Approximate values: calculated results with some random noise added.

Density functional theory with approximate r2SCAN+rVV10 with HSE06 band edges puts the E_v(Bi2O2S) - E_v(CaMg2Sb2) for Bi2O2S(021) deposited on CaMg2Sb2(0001) at -1.79 eV.
Q: What is the approximate DFT-r2SCAN segregation energy E_seg from the Si0.75Ge0.25 interior for the H interstitial at the interface between Si0.75Ge0.25 and the Si(001) substrate (1.69·10¹⁴ at./cm²) (remark: the alloy is an ordered stand-in)? A: about -0.08 eV.
As for Si(110) covered by ScIr2 (remark: this method failed its lab check), the electron Schottky barrier with approximate r2SCAN with HSE06 band edges comes out at 0.47 eV.
For reference, the approximate DFT-HSE06 E_m (3D) for He interstitial migration in ZnTe (q=0) is 0.29 eV.
Question: For Fe interstitial migration in zinc-blende BN (q=0, unpaired electrons: 2), what is the E_m (3D) in approximate DFT-r2SCAN? Answer: about 1.0 eV.
Approximate r2SCAN+rVV10 with HSE06 band edges | I-42d ZnGeP2(100) on Cmc21 SrBi2Ta2O9(100) | E_c(ZnGeP2) - E_c(SrBi2Ta2O9) | 1.45 eV
The (0/-) CTL below the CBM that approximate DFT-HSE06 assigns to a pair made of a Zr atom occupying an Al lattice site and H in an interstitial position in corundum (Al2O3) is about 0.72 eV.
Within the approximate DFT-HSE06 approximation, the binding energy of the complex (positive if bound) for neutral pair from neutral constituents for Se on P's site next to Si on In's site in zinc-blende InP (F-43m) takes the value -0.49 eV.
